{"compound": "hexagonal Mg6AgTl", "space_group": "#187", "method": "ML-r2SCAN meta-GGA", "formation energy from the elements [eV/atom]": -0.07}